Estimates only: a machine-learned model predicted what each named method would give, and no value below is a calculation or measurement. Some random noise has been added.

For a cluster of four Bi substituted next to a vacancy in silicon after capturing Nb at an interstitial site (remark: all defects neutral), the estimated HSE06 interstitial-to-cluster binding energy is about 0.4 eV.
Next is the In3AlV cluster in silicon, where estimated HSE06 puts the total complex binding energy (summed formation energies of the neutral constituents minus that of the neutral cluster) at 6.2 eV.
When interstitial Cr attached to a cluster of one Al substituted next to a vacancy in silicon (remark: all defects neutral) is treated with estimated HSE06, the binding energy of the added interstitial is 2.4 eV.
In this work, the pair binding energy (energy of the isolated neutral defects minus that of the neutral pair) for P on the Ge sublattice adjacent to one Se atom in place of a host Si atom in SiGe, ordered as zinc blende (the real alloy is random) at the estimated HSE06 level is 0.64 eV.
For the nearest-neighbour configuration of Sc on the Ge sublattice and Pd substituting for Si in SiGe, ordered as zinc blende (the real alloy is random), the neutral-state binding energy at the estimated HSE06 level of theory is 1.7 eV.
Property: defect-defect binding energy; system: a substitutional Bi atom with one Ru atom in place of a host Si atom as its nearest neighbour in silicon (remark: all defects neutral); estimated HSE06 value: 1.19 eV.
In the case of the first-neighbour pair formed by a substitutional Au atom and the Ni-on-Ge substitution in Ge (Fd-3m), the neutral complex binding energy from estimated HSE06 is 0.4 eV.
We consider the Ag_i defect in the first coordination shell of In on the Ge sublattice in SiGe, for which the estimated HSE06 neutral-state binding energy is 1.18 eV.
The value we adopt for the estimated HSE06 pair binding energy (neutral charge states, negative if unbound) of the 1NN complex of one Se atom in place of a host Si atom with Ti on a host lattice site in Si (Fd-3m) is 1.67 eV.
The estimated HSE06 functional places the neutral binding energy (referenced to the two isolated neutral defects, positive if pairing is favoured) for a defect pair in SiGe, ordered as zinc blende (the real alloy is random) with Ga on the Ge sublattice next to the Pt interstitial at 1.4 eV.
The estimated HSE06 result for the binding energy (separated minus paired, all defects neutral) of Ag at an interstitial site and the Ca-on-Si substitution in adjacent positions in the silicon lattice is 2.6 eV.
Evaluating the total binding energy (fully separated minus clustered, neutral charge states throughout) for the vacancy-dopant cluster AlB2V in germanium with estimated HSE06 gives 0.6 eV.
For the first-neighbour pair formed by the Sc_Si substitutional defect and Sc on a host lattice site in Si, the pair binding strength (energy by which the neutral pair lies below its separate neutral constituents) at the estimated HSE06 level of theory is about 2.1 eV.
Modelling germanium containing S at an interstitial site attached to a cluster of three Be substituted next to a vacancy with estimated HSE06, one finds that the capture energy (drop in energy on adding one neutral interstitial to the neutral cluster) is about 5.51 eV.
With estimated HSE06, the binding energy (neutral pair relative to its separate neutral parts, positive if bound) for the 1NN complex of a single C interstitial with the Pd_i defect in silicon is about 1.26 eV.
Density functional theory with estimated HSE06 puts the neutral binding energy (referenced to the two isolated neutral defects, positive if pairing is favoured) for a defect pair in SiGe, ordered as zinc blende (the real alloy is random) with S at a site normally held by Ge next to the F-on-Si substitution at 2.5 eV.
